Neural-network predictions for known or invented materials

ML-r²SCAN+rVV10 gives LiSrCl3 (Pnma) an electron effective mass of 0.66 m_e.